Read every value below as a machine-learned estimate of what the stated method would give, not as a calculation or measurement. Some random noise has been added.

Checked the ML-HSE06 pair binding energy (neutral charge states, negative if unbound) for substitutional Fe as a nearest neighbour of the Ag interstitial in diamond and got 7.4 eV.
Entry for a pair of adjacent defects in BeO (P63mc) comprising a vacancy on the Be sublattice and Cu occupying one Be site: ML-HSE06 pairing energy (isolated neutral defects minus neutral pair, positive if bound) = 2.1 eV.
The entry for Ca occupying one Sn site and a single H interstitial side by side in rutile SnO2 records the ML-HSE06 binding energy (drop in energy from two distant neutral defects to one neutral pair) as 3.3 eV.
If ML-HSE06 is used for the Cl-on-N substitution and Bi occupying one Al site in adjacent positions in the wurtzite AlN lattice, the resulting pair binding energy (energy of the isolated neutral defects minus that of the neutral pair) is 1.1 eV.
ML-HSE06 | the Zr interstitial paired with Si substituting for Se at nearest-neighbour distance in zinc-blende ZnSe | binding energy (energy released when two neutral defects form a neutral pair) | about 4.1 eV
The entry for interstitial Zn in the first coordination shell of an interstitial Mo atom in fluorite CeO2 (remark: all defects neutral) records the ML-HSE06 defect-pair binding energy as 0.6 eV.
